Estimates, from a fitted model

# ML-estimated static permittivity; ML-estimated formation enthalpy [eV per atom]; ML-estimated bulk modulus K [GPa]; ML-estimated Debye θ [K]; ML-estimated band-gap energy [electronvolts]
BaOs0.06Ru0.94O3: 46.2, -2.1, 124, 340, 0.21
BaHf0.64Ti0.36Te3: 30.9, -1.3, 39.5, 170, 0.08
Ta2Ni4O9: 13.1, -2.1, 189, 490, 3.37
K2BeTe2O8 [P21/c]: 8.6, -1.7, 66, 370, 3.42
NbTiTbO6: 28.3, -3.4, 151, 480, 3.50
Ba0.1Sr0.9TiO3: 435, -3.5, 165, 500, 3.28
Pb2Ti7TaSmO20: 107, -3.1, 129, 420, 3.27
NiMnCe2O6: 20.6, -2.9, 168, 410, 1.34
CaO5Sr2Ti: 17.1, -3.4, 98, 460, 3.99
TlCsBr3Cl: 8.8, -1.2, 10.4, 100, 2.56
CoNa2O2: 9.5, -1.5, 59, 390, 1.98
LiCr0.08Mn1.92O4: 12.9, -2.1, 117, 480, 1.24
ScLaS3: 22.9, -2.4, 79, 330, 2.20
FeO4Sc2: 14.1, -3.2, 167, 550, 2.82
LiBrO3: 6.6, -0.74, 30.4, 320, 5.66
NbEuGeO6: 19.7, -2.9, 151, 440, 3.66
EuBe2P2: 14.4, -0.9, 71, 440, 0.97
BiLa3O6: 25.2, -3.1, 100, 310, 3.20
La1.71Fe0.29O3: 22.6, -3.5, 133, 390, 3.00
AgInMg4Se6: 9.1, -1.1, 48.9, 230, 2.28
CoMn3O7: 12.4, -1.8, 128, 490, 1.22
Be0.18Sr0.82O: 13.4, -3.0, 101, 430, 5.25
MnNiNd2O6: 18.5, -2.8, 170, 430, 1.47
Nb3SmSr3O12 [R-3, rhombohedral]: 33.4, -3.3, 129, 430, 4.17
Nb2Pb2S4O15: 30.1, -1.8, 42.9, 300, 3.46
La2Co3S3NiO13: 10.2, -2.0, 73, 390, 3.36
Ti3ZrSrO9: 49.4, -3.4, 144, 540, 3.40
BaAg2Cu(VO4)2: 11.9, -1.9, 72, 290, 1.88
CaLaTbO4: 24.3, -3.6, 112, 410, 5.17
CrH5: 7.8, 0.15, 18.8, 430, 3.96
Mg3RbH8Br7O4: 5.8, -1.5, 17.7, 210, 6.06
Ir0.29Mn0.71O2: 17.0, -1.5, 243, 570, 0.72